The numbers that follow are not calculations or measurements: all are machine-learned estimates of what the specified method would give. Some random noise has been added.

ML-estimated r2SCAN interfacial dopant segregation energy for the N-on-Ge substitution in the interfacial region of TaGe2 (CrSi2 type)/Ge(110) (remark: an idealized interface): -2.6 eV.
Based on ML-estimated HSE06, the pairing energy (isolated neutral defects minus neutral pair, positive if bound) for the first-neighbour pair formed by Ta at an interstitial site and a single Ni atom replacing Zn in ZnSe (F-43m) is estimated at 2.66 eV.
The value we adopt for the ML-estimated r2SCAN relaxed separation work of an interface holding 9.0 atoms/nm² of N between CuAu(101) and B-ended NbB2(0001) (aluminium diboride structure) (remark: not checked against measurements) is 0.29 J/m2.
The ML-estimated r2SCAN result for the relaxed work of separation (impurity left on the energetically preferred surface) of an interface holding an amount of B equivalent to 1.11 ML between Ga(010) and rock salt-type ZrC(001) (remark: not checked against measurements) is about 1.9 J/m².
Next is the Sn(100)/4H-type SiC(11-20) interface after the addition of an amount of S equivalent to 0.92 ML (remark: not checked against measurements), where ML-estimated r2SCAN puts the interfacial work of separation (both surfaces relaxed, impurity retained by the one that binds it more strongly) at about 0.23 J/m².
For the complex formed when interstitial Hf joins a vacancy whose nearest neighbours include one S in Ge (Fd-3m), the interstitial binding energy (relative to the existing neutral cluster and a distant neutral interstitial, positive if bound) at the ML-estimated HSE06 level of theory is 3.39 eV.
For the binding energy (drop in energy from two distant neutral defects to one neutral pair) of a defect pair in SiGe, ordered as zinc blende (the real alloy is random) with one Mg atom in place of a host Ge atom next to vanadium occupying one Ge site, ML-estimated HSE06 yields 1.8 eV.
The ML-estimated r2SCAN value of the segregation energy per dopant atom for the Ti interstitial at the interface of YGe (CrB type) on Si(110) (remark: an idealized interface) is about -2.1 eV.
Using ML-estimated r2SCAN, we find that the interface segregation energy for interstitial Cl in the interfacial region of TiNi3/Si(111) (remark: an idealized interface) is about -4.34 eV.
If you need the relaxed separation work for the W(110)/SiO2(101) (α-cristobalite structure) junction incorporating H impurities at 1.3e15 cm⁻² (remark: this method failed a lab check: a work of adhesion's change between two substrates), ML-estimated r2SCAN+rVV10 gives about 0.5 J/m².
In the ML-estimated HSE06 description of the first-neighbour pair formed by one Ti atom in place of a host Ge atom and Sb occupying one O site in quartz-type GeO2, the defect binding energy (pair and separate parts all uncharged, positive means bound) is about -0.7 eV.
Within the ML-estimated r2SCAN approximation, the interface segregation energy (lowest-energy interface site minus semiconductor bulk site) for the VPt/SiGe(110) interface with Be substituting for Si (remark: an idealized interface) takes the value about -1.12 eV.
